Within ML-r2SCAN+U, NaCu6ScO8 (No. 200) is found to have a bulk modulus B0 of 167 GPa.

Within ML-r2SCAN+rVV10, the (001) surface of Ba2Pd(AsO4)2 (C2/m) is found to have a surface energy of 0.5 J m-2.

a gold(110) contact to ML germanium selenide was studied in ML-r2SCAN+rVV10, where its energy per unit area to separate the interface into unrelaxed slabs equals 1.1 J m-2.

Within ML-r2SCAN with HSE06 band edges, an O vacancy (V_O) in δ-strontium metasilicate (remark: further charges may be stable) is found to have an E(0/−1) - E_VBM of 6.3 eV.

Within ML-r2SCAN, the (3 1 0) surface plane of NiCd4O5 (No. 87) is found to have an ionisation energy of 4.6 eV.

Within ML-r2SCAN, LuTi12In5N11 (No. 164) is found to have a room-temperature resistivity of 53 μΩ-cm.

Sc2Rh2Ag15 (No. 166) was studied in ML-r2SCAN, where its plasma frequency equals 4.1 eV.

Within ML-r2SCAN with HSE06's shift, amorphous Si49Na29La22 oxide (remark: a learned potential made the glass; this method failed a lab check) is found to have an estimated band gap energy by the Tauc method of 6.3 eV.